Estimated by a model fitted to DFT

Q: What does ML-estimated r²SCAN+rVV10 give for Fm-3m NaI(110) on R-3m KPrTe2(10-14)?
A: The W$_{sep}$ is 0.34 J/m2.

Q: What does ML-estimated r²SCAN+rVV10 give for perovskite yttrium scandate (001) on cubic boron phosphide (110)?
A: The W$_{sep}$ is 2.08 J/m2.